Surrogate-model predictions for materials that may not exist.

1. Ba₂YMn₂P₂O₂ in R3m: ML-r2SCAN meta-GGA shear modulus G 43.2 GPa